Estimates, from a fitted model

Chapter 3 focuses on Mo2BaLi2O8 (R-3m, No. 166), with an ML-estimated a lattice parameter of 6.054 angstroms.